Estimates for ideal, clean interfaces

crystal, functional, remark, result
Sr(111) coating on VB(111) (CrB type), ML-predicted r2SCAN+rVV10, "this method has passed no lab check, and failed one on pairs that react", reversible work per unit area to separate the interface into two free surfaces 2.06 J/m²
cubic PbS(100) covered by tetragonal TaP(001), ML-predicted r2SCAN+rVV10, this method failed a lab check: work of separation, work per unit area to separate the interface into two free surfaces 3.07 J/m²
orthorhombic SrNbO3(010) covered by cubic BaNbO3(100), ML-predicted r2SCAN+rVV10, -, work per unit area to separate the interface into two free surfaces 2.9 J/m²
monoclinic TaON(11-1) covered by cubic LaSb(100), ML-predicted r2SCAN+rVV10, this method failed a lab check: work of separation, work per unit area to separate the interface into two free surfaces 0.97 J/m²
1T-PdTe2(0001) covered by antifluorite Ir2P(111), ML-predicted r2SCAN+rVV10, -, work per unit area to separate the interface into two free surfaces 2.25 J/m²
rhombohedral Ba2PCl(0001) covered by tetragonal Ta2Ni(101), ML-predicted r2SCAN+rVV10, this method failed a lab check: work of separation, work per unit area to separate the interface into two free surfaces 0.83 J/m²
monoclinic BaBiO3(010) covered by monoclinic Nb2Se3(10-1), ML-predicted r2SCAN+rVV10, this method failed a lab check: work of separation, work per unit area to separate the interface into two free surfaces 1.09 J/m²
MoSi2-type TaNi2(001) covered by cementite-type Cr3C(010), ML-predicted r2SCAN+rVV10, -, work per unit area to separate the interface into two free surfaces 5.26 J/m²
P63/mmc Cd(0001) on I-42d MgGeP2(110), ML-predicted r2SCAN+rVV10, this method failed a lab check: work of separation, work per unit area to separate the interface into two free surfaces 0.78 J/m²
orthorhombic AlGaN2(100) [wurtzite (11-20)] covered by cubic CaO(100), ML-predicted r2SCAN+rVV10, -, work per unit area to separate the interface into two free surfaces 1.06 J/m²
cubic CsBr(110) covered by cubic MgPd(110), ML-predicted r2SCAN+rVV10, this method failed a lab check: work of separation, work per unit area to separate the interface into two free surfaces 0.46 J/m²
hexagonal ZnO(11-20) covered by antifluorite Rh2P(111), ML-predicted r2SCAN+rVV10, this method failed a lab check: work of separation, work per unit area to separate the interface into two free surfaces 1.27 J/m²
orthorhombic BaGeO3(001) covered by cubic ScAs(100), ML-predicted r2SCAN+rVV10, this method failed a lab check: work of separation, work per unit area to separate the interface into two free surfaces 0.67 J/m²
cubic TbNiSb(110) covered by monoclinic TaTe2(20-1), ML-predicted r2SCAN+rVV10, this method failed a lab check: work of separation, work per unit area to separate the interface into two free surfaces 1 J/m²
Fm-3m ScAs(100) on Pnnm CrB4(100), ML-predicted r2SCAN+rVV10, -, work per unit area to separate the interface into two free surfaces 3.07 J/m²
orthorhombic ZrSi(111) covered by B2 TbMg(100), ML-predicted r2SCAN+rVV10, -, work per unit area to separate the interface into two free surfaces 2.39 J/m²
P42/mnm SnO2(100) on I41/amd ScVO4(101), ML-predicted r2SCAN+rVV10, -, work per unit area to separate the interface into two free surfaces 0.78 J/m²
chalcopyrite ZnSnSb2(100) covered by tetragonal Cu2CdSiTe4(001), ML-predicted r2SCAN+rVV10, -, work per unit area to separate the interface into two free surfaces 0.55 J/m²
fcc Pt(111) covered by tetragonal VNi3(112), ML-predicted r2SCAN+rVV10, -, work per unit area to separate the interface into two free surfaces 4.97 J/m²
hexagonal Sc5Ge3(10-10) covered by fcc Pt(100), ML-predicted r2SCAN+rVV10, -, work per unit area to separate the interface into two free surfaces 5.35 J/m²
cubic NiAl(110) covered by tetragonal Cr5B3(112), ML-predicted r2SCAN+rVV10, -, work per unit area to separate the interface into two free surfaces 4.14 J/m²
cubic SrZrO3(100) covered by tetragonal Ni3P(110), ML-predicted r2SCAN+rVV10, this method failed a lab check: work of separation, work per unit area to separate the interface into two free surfaces 1.51 J/m²
tetragonal BiOBr(001) covered by tetragonal W2B(001), ML-predicted r2SCAN+rVV10, this method failed a lab check: work of separation, work per unit area to separate the interface into two free surfaces 0.76 J/m²
fcc Rh(100) covered by MAX-phase Ti2AlN(0001), ML-predicted r2SCAN+rVV10, -, work per unit area to separate the interface into two free surfaces 6.5 J/m²
P63/mmc AlTi4N3(0001) on P-3m1 CaMg2Sb2(10-11), ML-predicted r2SCAN+rVV10, this method failed a lab check: work of separation, work per unit area to separate the interface into two free surfaces 2.01 J/m²
Pm-3m NdHg(111) on Pm-3m HoHg(111), ML-predicted r2SCAN+rVV10, -, work per unit area to separate the interface into two free surfaces 2.58 J/m²
Immm K2PtS2(001) on I-42d CdSnAs2(110), ML-predicted r2SCAN+rVV10, -, work per unit area to separate the interface into two free surfaces 0.28 J/m²
Pd(111) on Y2Si2O7(111) (thortveitite structure), ML-predicted r2SCAN+rVV10, this method failed a lab check: a work of adhesion's change between two substrates, reversible work per unit area to separate the interface into two free surfaces 0.94 J/m²
cubic PmPo(100) covered by hexagonal Nb2AlC(10-10), ML-predicted r2SCAN+rVV10, -, work per unit area to separate the interface into two free surfaces 1.48 J/m²
Pt(001) coating on GeO2(101) (rutile structure), ML-predicted r2SCAN+rVV10, this method failed a lab check: a work of adhesion's change between two substrates, reversible work per unit area to separate the interface into two free surfaces 1.68 J/m²
cubic Sr3SnO(100) covered by cubic TaN(100), ML-predicted r2SCAN+rVV10, -, work per unit area to separate the interface into two free surfaces 1.61 J/m²
rhombohedral Bi2Te2Se(0001) covered by hexagonal TlInS2(10-10), ML-predicted r2SCAN+rVV10, -, work per unit area to separate the interface into two free surfaces 0.22 J/m²